Surrogate-model predictions for possibly hypothetical materials (not first-principles results).

HfCoIr in Imma, (031) surface / ML-r2SCAN / specific surface energy: 2.5 J m-2